Estimates, from a fitted model

# ML-estimated thermal conductivity λ [W/(cm K)]; ML-estimated Debye temperature [K]
CoGe2P3 0.11 482
Ce2Cs3I6Cl3 0.0049 119
ZnNiH3O3F 0.029 451
NbNaCs2S4 0.0075 160
Ga7AlN8 (F-43m, no. 216) 0.31 638
Br15Ru2Sm3 0.0060 138
CuSn2O5 (Cmcm) 0.08 459
Gd2.9Pb0.1Dy5O12 0.038 381
Bi2SeBr2O11 0.010 241
GaTmS3 0.020 267
HgSiS3 0.012 198
CeZn0.76Mg0.04Sb2 0.015 230
BiSCl0.97I0.03 0.009 163
ReH5Na2O3 0.022 307
potassium calcium fluoride 0.044 419
Al2GeO5 0.08 723